Machine-learning estimates, not calculations

P4/mmm CoPt(101) on Cmc21 Al4CO4(110)
functional: ML-r2SCAN+rVV10
remark: this method failed a lab check: work of separation
interfacial work of separation: 0.93 J m⁻²

tetragonal Ti4O5(101) on a CrB-type TaB(010) substrate
functional: ML-r2SCAN+rVV10
interfacial work of separation: 4.45 J m⁻²

orthorhombic TiSi(110) on a face-centered cubic Au(111) substrate
functional: ML-r2SCAN+rVV10
interfacial work of separation: 2.57 J m⁻²

P21212 Pd7Se4(110) on Cmcm SrSn(111)
functional: ML-r2SCAN+rVV10
interfacial work of separation: 1.9 J m⁻²

Au(111) bonded to PbO(001)
functional: ML-r2SCAN+rVV10
remark: this method failed a lab check: a work of adhesion's change between two substrates
interfacial work of separation: 0.74 J m⁻²

orthorhombic NbB(010) on a tetragonal Nb5Se4(110) substrate
functional: ML-r2SCAN+rVV10
interfacial work of separation: 2.83 J m⁻²

rhombohedral BaNiF6(10-10) on a rhombohedral SrZrN2(10-14) substrate
functional: ML-r2SCAN+rVV10
interfacial work of separation: 2.6 J m⁻²

fcc Cu(111) on a CrB-type TaB(010) substrate
functional: ML-r2SCAN+rVV10
interfacial work of separation: 4.17 J m⁻²

cubic ZrB12(100) on a tetragonal FePt(001) substrate
functional: ML-r2SCAN+rVV10
interfacial work of separation: 5.05 J m⁻²

orthorhombic MgB4(001) on an orthorhombic BaCu2S2(001) substrate
functional: ML-r2SCAN+rVV10
interfacial work of separation: 2.19 J m⁻²

cubic GeTe(111) on a rhombohedral Ga2O3(0001) substrate
functional: ML-r2SCAN+rVV10
interfacial work of separation: 0.86 J m⁻²

tetragonal Cu2CdSiTe4(110) on a high-temperature BaSiO3(001) substrate
functional: ML-r2SCAN+rVV10
interfacial work of separation: 0.4 J m⁻²

orthorhombic Ag2SiO3(001) on an orthorhombic Rb2ZnCl4(001) substrate
functional: ML-r2SCAN+rVV10
interfacial work of separation: 0.56 J m⁻²

P-6m2 LiPd(0001) on Pm-3m NdB6(111)
functional: ML-r2SCAN+rVV10
interfacial work of separation: 2.37 J m⁻²

orthorhombic SrZrO3(001) on a monoclinic LaTaO4(100) substrate
functional: ML-r2SCAN+rVV10
interfacial work of separation: 1.27 J m⁻²

orthorhombic Mo2C(101) on a face-centered cubic Pt(110) substrate
functional: ML-r2SCAN+rVV10
interfacial work of separation: 5.03 J m⁻²